Estimates, from a fitted model

For each compound: ML-estimated fundamental gap [eV]; ML-estimated Young's modulus [gigapascals]; ML-estimated highest phonon frequency [cm⁻¹]
PbIn5.97Al0.03Te10: 0.94, 32.2, 211
Fe2Bi3N5: 0.46, 109, 629
K4PbCl6: 4.34, 21.1, 203
CsAsH2O3: 5.10, 21.8, 2042
MgS0.95Se0.05O4: 7.89, 117, 1279
Cs2Al2As2S7: 2.82, 22.1, 512
KCd4Al5S12: 3.26, 47.9, 501
CsGeAsSe4: 1.86, 21.5, 324
Cs2BaRh2Se11: 1.27, 32.4, 286
BaS0.9Te0.1: 3.49, 63, 206
InP0.99Bi0.01: 1.29, 84, 319
Sr2Cd0.25Mg0.75P2: 1.89, 74, 318
Ba5In4S7Se4 [Imm2]: 2.52, 49.8, 344
Tl4P2O11: 2.56, 90, 1096
Al1.72Fe0.28O3 [C2/m]: 3.59, 301, 840
Na0.5Ag0.5YbSe2: 1.25, 54, 188
BeZn3S4: 4.11, 102, 535
Dy2CuO4: 1.60, 184, 578
MgHg3(SeCl2)2: 2.37, 29.5, 361
Al5Ga3O12: 6.83, 333, 798
Mg2Al2GeTeSe5: 2.45, 47.7, 406
BiSeCl: 1.52, 32.3, 227
Ca2Nb3Se5O18 [Pnma]: 3.65, 85, 931
HgCS3: 2.76, 24.3, 1153